Approximate values from a learned model for real and hypothetical materials (not first-principles results)

## La<sub>3</sub>Mn<sub>4</sub>Si<sub>5</sub>W<sub>2</sub>C<sub>2</sub> in C2/c
ML-r2SCAN results
Pugh's ductility index (B/G): 1.43

## CaSc<sub>2</sub>Mg<sub>5</sub> in I4/mmm
ML-r2SCAN results
Pugh's ductility index (B/G): 1.71